Neural-network predictions (not first-principles results):

Calculations on Nd2Ir12As7 (P-6) with ML-DFT-r2SCAN yield a plasma frequency of 1.9 eV.
Calculations on triclinic Ag2BaSSe3V (No. 1) with ML-r²SCAN+rVV10 yield a plasma frequency of 0.5 eV.
Calculations on Ba5ZnI4 (I4/m) with ML-r²SCAN+rVV10 yield a plasma frequency of 1.0 eV.
With ML-DFT-r2SCAN, we obtain for monoclinic Ca8Mg2Ta3 (No. 12) a plasma frequency of 1.9 eV.
Calculations on orthorhombic Ba3Pd2Si2 (No. 71) with ML-DFT-r2SCAN yield a plasma frequency of 2.7 eV.
Calculations on orthorhombic Mg8Nb3V (No. 71) with ML-DFT-r2SCAN yield a plasma frequency of 3.0 eV.
Calculations on rhombohedral AsSn2Te (No. 166) with ML-r²SCAN+rVV10 yield a plasma frequency of 6.3 eV.
Calculations on monoclinic NiPdY3 (No. 11) with ML-DFT-r2SCAN yield a plasma frequency of 2.3 eV.
With ML-DFT-r2SCAN, we obtain for orthorhombic Ag6In5Y3 (No. 71) a plasma frequency of 3.7 eV.
Calculations on orthorhombic B20C3Ga3Ti17 (No. 47) with ML-DFT-r2SCAN yield a plasma frequency of 2.6 eV.
With ML-DFT-r2SCAN, we obtain for monoclinic As4Ca3Cu2 (No. 12) a plasma frequency of 2.0 eV.
With ML-r²SCAN+rVV10, we obtain for Eu2F5 (C2/c) a plasma frequency of 0.3 eV.
Calculations on monoclinic Au2Mg4Pd3 (No. 12) with ML-DFT-r2SCAN yield a plasma frequency of 6.5 eV.
Calculations on SrPtPd2 (Pmmn) with ML-DFT-r2SCAN yield a plasma frequency of 3.1 eV.
Calculations on orthorhombic Fe5Pt (No. 65) with ML-DFT-r2SCAN yield a plasma frequency of 6.0 eV.
Calculations on tetragonal Au2BiDy5 (No. 140) with ML-DFT-r2SCAN yield a plasma frequency of 2.2 eV.